Surrogate-model predictions

We ran ML-estimated r²SCAN+rVV10 on cubic Mo (110) deposited on tetragonal K2UO4 (001) (remark: this method failed a lab check: work of separation) and found that its ideal work of separation (W_sep) is 0.63 J m⁻².